Formula; Symmetry; Method; Elastic tensor component C44 [GPa]
Ba₁₂Sc₈PaNb₃O₃₆; #99; ML-r2SCAN meta-GGA; 77
Na₂Sr₅(PO₄)₄; #2; ML-r2SCAN meta-GGA; 40
Sr3Zr3Zn17; P31m; ML-r2SCAN meta-GGA; 40
CaTa₅C₆; #12; ML-r2SCAN meta-GGA; 217
SrAuSc; P-6m2; ML-r2SCAN meta-GGA; 16
Ba₂AuLi; #123; ML-r2SCAN meta-GGA; 9
Cu₂Fe₃Ge(PO₄)₆; #1; ML-r²SCAN+U; 50
Li₄Mg₃Zr₉Tc₂; #11; ML-r2SCAN meta-GGA; 35
MnPdZrO6; P42nm; ML-r²SCAN+U; 95
Ni₂Os₆Pd₄Rh₃; #71; ML-r2SCAN meta-GGA; 165
SrDy₂PdO₅; #127; ML-r2SCAN meta-GGA; 51
MgCu₅B₂; #123; ML-r2SCAN meta-GGA; 87
GdSF; #129; ML-r2SCAN meta-GGA; 62
NdOs₄Si₁₂; #204; ML-r2SCAN meta-GGA; 89
RuCu7H6; Fm-3m; ML-r2SCAN meta-GGA; 52
LaNdCu₂Ge₂; #164; ML-r2SCAN meta-GGA; 56